Machine-learning estimates, not calculations

Compound; Symmetry; System; Theory; Remark; Result
wurtzite AlN; P63mc; P on N's site next to Ti on Al's site; estimated HSE06; shallow levels aren't counted; (2+/+) defect level below the bottom of the conduction band 5.38 eV
gallium phosphide; -; Ga vacancy adjacent to antisite Ga on the P sublattice; ML-predicted HSE06; shallow levels aren't counted; (-/2-) defect level below the bottom of the conduction band 0.79 eV